crystal	method	remark	separation work [J/m2]
Co(0001)–Sr-terminated SrHfO3(010) interface	ML-r2SCAN+rVV10	this method failed a lab check	1.2
TiAl(101)–CaTiO3(001) interface	ML-r2SCAN+rVV10	this method failed a lab check	1.9
Na(110)–BaO-terminated BaSnO3(001) interface	ML-r2SCAN+rVV10	this method failed a lab check	0.5
Ni(111) on Ta-ended Ta2AlC(0001) (211 MAX structure)	ML-r2SCAN+rVV10	this method failed a lab check	5.6
CoAl(110)–ReB2(11−20) interface	ML-r2SCAN+rVV10	this method failed a lab check	4.6
Ca(001) on V-ended VB2(0001) (aluminium diboride structure)	ML-r2SCAN+rVV10	this method failed a lab check	2.1
Mo(110) on TiSi2(111) (C49 structure)	ML-r2SCAN+rVV10	this method failed a lab check	4.2
Pd(001)–TeO2(101) interface	ML-r2SCAN+rVV10	this method failed a lab check	1.0
Zr(0001)–V-terminated V3Si(001) interface	ML-r2SCAN+rVV10	this method failed a lab check	4.0
Pb(001)–Al-terminated Ti2AlC(0001) interface	ML-r2SCAN+rVV10	this method failed a lab check	1.2
Re(0001)–Ta2C(01−12) interface	ML-r2SCAN+rVV10	this method failed a lab check	4.3
Ce(001)–TiSi(110) interface	ML-r2SCAN+rVV10	this method failed a lab check	2.6